These calculated values have been blurred a little, so none is exact

Q: What does approximate HSE06 give for the In vacancy beside Te in place of one As atom in In0.5Ga0.5As, with In and Ga in alternate (001) planes (the real alloy is mostly random)?
A: The transition level above valence band (-1/-2) is 0.98 eV.

Task: estimate the approximate HSE06 result for the As_Si substitutional defect in the first coordination shell of As occupying one Si site in α-quartz SiO2 (remark: the host may rearrange around As_Si–As_Si(0)).
Answer: transition level above valence band (+2/0) 2.18 eV